Crystal  Symmetry  System  Functional  Remark  Result
amorphous Pb67Mg24Se9  -  -  ML-r²SCAN with HSE06's shift  a learned potential made the glass; this method failed a lab check  predicted Tauc gap 1.16 eV
Co3 Cu1 La2 Ni4  P-4m2, no. 115  -  ML-r2SCAN  -  intraband plasma frequency 2.81 eV
crystalline Re–amorphous HfO2 interface, interfacial oxygen 4.5 nm⁻²  -  -  ML-r2SCAN  a learned potential made the glass  unrelaxed work of adhesion 2.01 J/m²
Tl4ScPu3S8  R-3m  -  ML-r²SCAN+rVV10  without LO-TO splitting  ω_max(Γ) 288 cm⁻¹
Al4 Bi1 Sb3  I-42m, no. 121  hydrogen interstitial  an ML model of the study of a defect (r²SCAN+rVV10, against HSE06's band edges)  further charges may be stable  energy of formation of the defect with the Fermi energy at the gap centre, in the growth limit that favours it 1.51 eV
monoclinic LaVO4 (001)/cubic AlP (110) stack  -  -  ML-r²SCAN+rVV10  this method failed a lab check  ideal work of separation (W_sep) 1.10 J/m²
Mg2 S2 Se1 Zn1  Cmc21, no. 36  carbon-on-sulfur substitution  ML-HSE06  further charges may be stable  E(0/-1) - E_VBM 1.71 eV
TaPt2/GaAs (110)  -  -  ML-r²SCAN with HSE06 band edges  this method failed a lab check  n-type barrier height 0.59 eV
Au1 Ir6 La8 Pd1  P4/mmm, no. 123  -  ML-r2SCAN  -  shear modulus G 23.3 GPa
Fr1 O1 Tl1 (001) surface  C2/m, no. 12  from the bulk band edges  ML-HSE06  -  ionization potential 3.35 eV
amorphous 73.1Al2O3·12Y2O3·14.8SiO2  -  -  an ML model of a learned potential  -  ρ_mass 3.23 g/cm^3
interface between Co (0001) and NaTaO3 (010)  -  -  ML-r²SCAN+rVV10 with HSE06 band edges  -  n-type barrier height 0.40 eV